# Predictions of a model fitted to DFT for materials that may not exist (not first-principles results)

ML-DFT (r2SCAN) predicts that ZnTe(001) with a Sc3CoC4 overlayer has an interfacial energy of -0.17 J m⁻².
ML-r2SCAN with HSE06 band edges predicts that the Sr_i defect in SnZrSr2O6 (P2_1/c) (at the chemical potential limit most favorable to the defect) (remark: further charges may be stable) has a formation energy with the Fermi level at midgap of 4.56 eV.
ML-r2SCAN and r2SCAN+rVV10 gives Al12AsP3Se12 (P-62m) a low-frequency dielectric constant of 8.2.
ML-DFT (r2SCAN) gives Sn5Mn8Zr3 (Pm-3m) an incompressibility of 81 GPa.
ML-r2SCAN+rVV10 with HSE06 band edges predicts that the TeO2(110)/Bi2Se3(0001) heterojunction has a barrier height for holes going from TeO2 to Bi2Se3 of -0.41 eV.
ML-r2SCAN+rVV10 with HSE06 band edges gives Ta4AlC3(0001) deposited on ZnAl2S4(100) (remark: this method failed a lab check) an electron barrier height of 0.99 eV.
ML-r2SCAN+rVV10 predicts that In2Ra2S3 (I2_13) has an incompressibility of 31.7 GPa.
ML-r2SCAN+rVV10 predicts that HoDyTbRb3Te6 (Pc) (remark: without LO-TO splitting) has a highest optical phonon frequency at Γ of 158 1/cm.
ML-r2SCAN+rVV10 with HSE06 band edges gives the interface between Au(111) and BaO(110) an electron barrier height of 1.78 eV.
ML-DFT (r2SCAN) predicts that CaSO3 (P6_3) has a formation enthalpy of -2.31 eV per atom.
ML-DFT (r2SCAN) predicts that Y4CO2P (I4/mmm) has a predicted energy gap of 0.00 eV.
ML-hybrid DFT (HSE06) predicts that the V_O defect in scheelite-type RbIO4 (remark: further charges may be stable) has a donor level (+/0) above E_v of 1.16 eV.
ML-r2SCAN+U predicts that CoMgSr3O6 (C2/c) has a formation enthalpy of -2.58 eV per atom.
ML-DFT (r2SCAN) gives a single selenium impurity atom in Ir (Fm-3m) a ΔH_sol (elemental solute reference) of 2.83 eV.
ML-r2SCAN with HSE06's shift predicts that amorphous Ti47Zr40Ge13 oxide (remark: a learned potential made the glass; this method failed a lab check) has a predicted Tauc optical gap of 4.26 eV.
ML-DFT (PBEsol) predicts that SnAlAgS4 (Imma) has a predicted energy gap of 0.47 eV.